# Output of a DFT surrogate for known or invented materials

| Formula | Space group | System | Theory | Remark | Result |
|---|---|---|---|---|---|
| NdY3P4O16 | I4/mmm | (001) surface plane, from the bulk band edges | ML-r2SCAN meta-GGA | 4f levels left out | ionization potential 7.7 eV |
| Zr2TiPb2O8 | Cm | - | ML-r²SCAN+U | without LO-TO splitting | ω_max(Γ) 769 1/cm |
| Ir3Si2 | R-3m | (0001) surface plane | ML-r2SCAN meta-GGA | - | vacuum work function 5.2 eV |
| Ni(111) on a LaGaO3(100) substrate | - | - | ML-r²SCAN+rVV10 with HSE06 band edges | - | electron injection barrier 2.1 eV |
| Ag2InAlI3S | P1 | - | ML-r2SCAN meta-GGA | - | direction-averaged phonon thermal conductivity of the isotopically pure crystal at 300 K from the Boltzmann transport equation with r2SCAN 0.26 W/m-K |
| AlP3O9 | P21/c | (100) surface | ML-r2SCAN meta-GGA | - | ionization potential 8.1 eV |
| RbBr | Fm-3m | - | ML-r²SCAN+rVV10 | without LO-TO splitting | ω_max(Γ) 105 1/cm |
| tantalum magnesium oxynitride glass (Mg/(Ta+Mg) = 0.07, N/(N+O) = 0.13) | - | - | ML-r²SCAN+rVV10 | a learned potential made the glass | formation energy per atom -2.8 eV atom⁻¹ |